Estimates from a network trained on simulations:

When Pr4Mo3RuBr3O15 in No. 2 is calculated with ML-DFT-r2SCAN, the energy spacing of the two uppermost valence bands is 0.178 eV.
When C2H2CdIN3Se in Pbcn is calculated with ML-r2SCAN + spin-orbit coupling, the valence-band spin-splitting coefficient α is 0.0000 eV Å.
When the Pt-Ti-Sn compound Pt2TiSn in No. 63 is calculated with ML-DFT-r2SCAN, the second-order elastic constant C33 is 232 GPa.
We ran ML-r2SCAN+rVV10 on CrIn2GaBi2S9 in No. 36 and found that its splitting between the top valence band and the next same-spin band is 0.011 eV.